Estimated by a model fitted to DFT

With ML-r²SCAN+rVV10, we obtain for CoB (110) (Pnma)/FeAl3Si2 (001) (Pbcn) an ideal work of separation (W_sep) of 3.86 J/m^2.
With ML-r²SCAN+rVV10, we obtain for Sb(0001) on Ta2C(01−12) (anti-CdI2 structure) (remark: this method has passed no lab check, and failed one on pairs that react) a separation work of 2.27 J/m^2.